A fitted model's guesses for possibly hypothetical materials.

Compound  Space group  Case  Theory  Remark  Result
YCsSe<sub>2</sub>  R-3m  point defect V<sub>Cs</sub>, optimal growth conditions for forming the defect  ML-r²SCAN+rVV10 with HSE06 band edges  further charges may be stable  formation energy with the Fermi level at midgap -0.1 eV
Be<sub>4</sub>MgTeSe<sub>4</sub>  P2<sub>1</sub>  point defect As<sub>Se</sub>  an ML model of the study of a defect (r²SCAN+rVV10, against HSE06's band edges, with one trapped carrier's self-interaction removed)  further charges may be stable  mid-gap defect formation energy in the most favourable chemical-potential limit 0.2 eV
MnZn<sub>2</sub>MgS<sub>4</sub>  I-42m  point defect Mg<sub>i</sub>, optimal growth conditions for forming the defect  ML-r²SCAN with HSE06 band edges  further charges may be stable  formation energy with the Fermi level at midgap 2.0 eV
SrCu2GeS4  P3221  F on S's site, in the growth that favours it most  ML-r²SCAN with HSE06 band edges  further charges may be stable  formation energy with the Fermi level at midgap 1.8 eV
Zn<sub>2</sub>BeMgS<sub>4</sub>  I-42m  point defect V<sub>S</sub>, optimal growth conditions for forming the defect  ML-r²SCAN with HSE06 band edges  further charges may be stable  formation energy with the Fermi level at midgap 2.3 eV
ScCu<sub>2</sub>YTeSe<sub>3</sub>  P6<sub>3</sub>mc  point defect H<sub>i</sub>  an ML model of the study of a defect (r²SCAN, against HSE06's band edges)  further charges may be stable  mid-gap defect formation energy in the most favourable chemical-potential limit 1.4 eV
InAg<sub>2</sub>BS<sub>4</sub>  I-4  point defect N<sub>S</sub>, optimal growth conditions for forming the defect  ML-r²SCAN with HSE06 band edges  further charges may be stable  formation energy with the Fermi level at midgap 3.0 eV
ordered CdTe<sub>0.875</sub>Se<sub>0.125</sub>  F-43m  point defect Na<sub>Cd</sub>, optimal growth conditions for forming the defect  ML-r²SCAN+rVV10 with HSE06 band edges  further charges may be stable  formation energy with the Fermi level at midgap 0.6 eV
ordered Hg<sub>0.5</sub>Cd<sub>0.5</sub>Se  Pmn2<sub>1</sub>  point defect I<sub>Se</sub>, optimal growth conditions for forming the defect  ML-r²SCAN+rVV10 with HSE06 band edges  further charges may be stable  formation energy with the Fermi level at midgap 0.2 eV
CuYS<sub>2</sub>  Pnma  point defect F<sub>S</sub>, optimal growth conditions for forming the defect  ML-r²SCAN with HSE06 band edges  further charges may be stable  formation energy with the Fermi level at midgap 1.5 eV
Hf<sub>3</sub>GeO<sub>8</sub>  I-42m  point defect Fe<sub>i</sub>  an ML model of the study of a defect (r²SCAN, against HSE06's band edges)  further charges may be stable  mid-gap defect formation energy in the most favourable chemical-potential limit 3.7 eV
ZrAl<sub>4</sub>O<sub>8</sub>  C2/m  point defect Ta<sub>i</sub>  an ML model of the study of a defect (r²SCAN, against HSE06's band edges)  further charges may be stable  mid-gap defect formation energy in the most favourable chemical-potential limit -0.3 eV